These notes report only estimates from a machine-learned model of what the named methods would give, not calculations or measurements. Some random noise has been added.

If you need the work of separation for the Os(0001)/YF3(001) (β-YF3 structure) interface with F at a coverage of 0.43 ML (remark: not checked against measurements), estimated r2SCAN gives 0.9 J/m2.
The predicted stepwise interstitial binding energy for the Cr interstitial trapped by a cluster of two Bi substituted next to a vacancy in Si (remark: all defects neutral), using estimated HSE06, is 2.5 eV.
If estimated r2SCAN is used for Rh(001) deposited over a sheet density of 1.1e15 H atoms per cm² on Ga2O3(100) (β-gallia structure) (remark: not checked against measurements), the resulting film-substrate work of separation (including relaxation, with the impurity remaining on the surface where it is more stable) is 0.36 J/m².
For one Pt atom in an interstitial position at the interface between Nb5Si3 (relaxed from COD 1528784) and SiGe(001) (remark: an idealized interface), estimated r2SCAN gives the bulk-to-interface segregation energy as -2.16 eV.
We consider interstitial Cl located at the Si(110)/ScGa3 boundary (remark: an idealized interface), for which the estimated r2SCAN dopant segregation energy is -2.05 eV.
Method: estimated r2SCAN; property: interfacial dopant segregation energy; structure: the S-on-Ge substitution located at the Ge(001)/AuZn (relaxed from COD 1510322) boundary (remark: an idealized interface); value: about -2.1 eV.
Entry for the O interstitial at the TaGe2/Si(001) interface (remark: an idealized interface): estimated r2SCAN interface segregation energy (referenced to the dopant inside the semiconductor, negative if the best interface site attracts it) = -0.3 eV.
Going by estimated HSE06, the pair binding energy for C at a site normally held by O with Sb at a site normally held by O as its nearest neighbour in monoclinic ZrO2 (remark: all defects neutral) should be 1.8 eV.
Estimated pair stabilization energy (energy saved by combining two neutral defects into a neutral complex) for the Sc_i defect and Sb on the O sublattice on neighbouring sites in LaAlO3 (estimated HSE06): 4.9 eV.
For a single Al atom replacing Si as a nearest neighbour of Pt on the Si sublattice in 3C-SiC, estimated HSE06 gives the binding energy (cost of moving the two defects far apart, all species neutral) as about 0.66 eV.
According to estimated HSE06, the pair binding energy (neutral charge states, negative if unbound) for the first-neighbour pair formed by Cu at a site normally held by Si and Re substituting for Si in α-quartz SiO2 equals 3.6 eV.
As for the Sb(0001)/B-ended ScB2(11-21) (aluminium diboride structure) junction incorporating 9.5 Ti atoms per square nanometre (remark: this method has passed no lab check, and failed one on pairs that react), the relaxed work of adhesion with estimated r2SCAN+rVV10 comes out at 2.4 J/m².
This section concerns interstitial N at the interface between TiN (rock salt) and Si(111) (remark: an idealized interface), whose dopant segregation energy (positive if the dopant prefers the semiconductor interior to every interface site) in estimated r2SCAN is about -2.4 eV.
With estimated HSE06, the capture energy (drop in energy on adding one neutral interstitial to the neutral cluster) for the P3V complex in Si (Fd-3m) after capturing the C interstitial is 2.2 eV.
Checked the estimated HSE06 binding energy for a single Ge vacancy next to a single Cu interstitial in GeO2 (P42/mnm) (remark: all defects neutral) and got 8.95 eV.
